Estimated by a model fitted to DFT

At the surrogate r2SCAN+rVV10 level, cubic Rb2SnCl6 (110) on a tetragonal AlInP2 (100) [zincblende (110)] substrate shows an ideal work of separation (W_sep) of 0.36 J m-2.
According to surrogate r2SCAN+rVV10, P-6m2 NbN(10-12) on P-3m1 La2O2S(0001) (remark: this method failed a lab check: work of separation) has an ideal work of separation (W_sep) of 2.15 J m-2.
According to surrogate r2SCAN+rVV10, Pnma Ni2Ge(101) on P4/mmm FeNi(101) has an ideal work of separation (W_sep) of 3.71 J m-2.
According to surrogate r2SCAN+rVV10, tetragonal CuAu (110) on a hexagonal close-packed Lu (0001) substrate has an ideal work of separation (W_sep) of 3.63 J m-2.
According to surrogate r2SCAN+rVV10, Im-3m V(100) on P-6m2 WC(10-11) has an ideal work of separation (W_sep) of 5.49 J m-2.
At the surrogate r2SCAN+rVV10 level, full-Heusler Co2MnGe (111) on a hexagonal Ti (0001) substrate shows an ideal work of separation (W_sep) of 5.34 J m-2.
According to surrogate r2SCAN+rVV10, orthorhombic Y3Ge4 (001) on a D03-ordered Fe3Al (100) substrate has an ideal work of separation (W_sep) of 2.72 J m-2.
At the surrogate r2SCAN+rVV10 level, D03 LaMg3 (100) on a rhombohedral LaAlO3 (01-12) substrate (remark: this method failed a lab check: work of separation) shows an ideal work of separation (W_sep) of 2.35 J m-2.
According to surrogate r2SCAN+rVV10, orthorhombic BaPd (111) on a tetragonal BaTiO3 (100) substrate (remark: this method failed a lab check: work of separation) has an ideal work of separation (W_sep) of 1.58 J m-2.
At the surrogate r2SCAN+rVV10 level, hexagonal Hf2S (0001) on a cubic spinel ZnAl2S4 (111) substrate (remark: this method failed a lab check: work of separation) shows an ideal work of separation (W_sep) of 2.71 J m-2.
According to surrogate r2SCAN+rVV10, the Cu (111)/OsB2 (110) interface (remark: this method has passed no lab check, and failed one on pairs that react) has a separation work of 3.38 J m-2.
According to surrogate r2SCAN+rVV10, Pm-3n Nb3Pt(110) on Fm-3m ScB12(110) has an ideal work of separation (W_sep) of 5.73 J m-2.
At the surrogate r2SCAN+rVV10 level, cubic MgAu (110) on a cubic MgAl2O4 (110) substrate (remark: this method failed a lab check: work of separation) shows an ideal work of separation (W_sep) of 1.35 J m-2.
At the surrogate r2SCAN+rVV10 level, hexagonal Tm (0001) on a cubic Nb3Ge (111) substrate shows an ideal work of separation (W_sep) of 3.22 J m-2.
At the surrogate r2SCAN+rVV10 level, body-centered cubic Nb (100) on a tetragonal InGaAs2 (112) [zincblende (110)] substrate (remark: this method failed a lab check: work of separation) shows an ideal work of separation (W_sep) of 3.13 J m-2.
According to surrogate r2SCAN+rVV10, the Nb (110)/rutile-structured GeO2 (100) interface (remark: this method failed a lab check: a work of adhesion's change between two substrates) has a separation work of 3.64 J m-2.